Estimated by a model fitted to DFT

GaO2H(100)/CdTe(100) interface / ML-r2SCAN+rVV10 / work of separation W_sep: 0.4 J m⁻²
LaNi2(110)/Sr3SiO(100) interface / ML-r2SCAN+rVV10 (remark: this method failed a lab check: work of separation) / work of separation W_sep: 1.5 J m⁻²
BaMoO4(101)/RbI(110) interface / ML-r2SCAN+rVV10 / work of separation W_sep: 0.4 J m⁻²
Ni2Si(001)/TbN(100) interface / ML-r2SCAN+rVV10 (remark: this method failed a lab check: work of separation) / work of separation W_sep: 2.3 J m⁻²
ErMg(111)/NaI(110) interface / ML-r2SCAN+rVV10 (remark: this method failed a lab check: work of separation) / work of separation W_sep: 0.7 J m⁻²
La10Si8O3(10-10)/Co2Si(100) interface / ML-r2SCAN+rVV10 / work of separation W_sep: 3.9 J m⁻²
TiRe(111)/MoSe2(0001) interface / ML-r2SCAN+rVV10 (remark: this method failed a lab check: work of separation) / work of separation W_sep: 1.6 J m⁻²
P4/mmm PdHg(110) on P63/mmc RhTe(10-11) / ML-r2SCAN+rVV10 / work of separation W_sep: 1.8 J m⁻²
Pm-3m Ni3Si(100) on R-3m BaNiF6(10-10) / ML-r2SCAN+rVV10 (remark: this method failed a lab check: work of separation) / work of separation W_sep: 2.2 J m⁻²
AuZn(100)/Nb(111) interface / ML-r2SCAN+rVV10 / work of separation W_sep: 3.7 J m⁻²
B-terminated ScB2(0001)–Zn(0001) interface / ML-r2SCAN+rVV10 (remark: this method has passed no lab check, and failed one on pairs that react) / work of separation W_sep: 2.4 J m⁻²
Fm-3m YB12(110) on Im-3m Cr(110) / ML-r2SCAN+rVV10 / work of separation W_sep: 5.4 J m⁻²
Ca(111)/NaYS2(10-11) interface / ML-r2SCAN+rVV10 (remark: this method failed a lab check: work of separation) / work of separation W_sep: 0.8 J m⁻²
LuIr2(110)/Bi4Ge3O12(110) interface / ML-r2SCAN+rVV10 (remark: this method failed a lab check: work of separation) / work of separation W_sep: 2.5 J m⁻²
Na(110)/Re(10-11) interface / ML-r2SCAN+rVV10 / work of separation W_sep: 1.6 J m⁻²
AgGaTe2(101)/SrS(100) interface / ML-r2SCAN+rVV10 / work of separation W_sep: 0.3 J m⁻²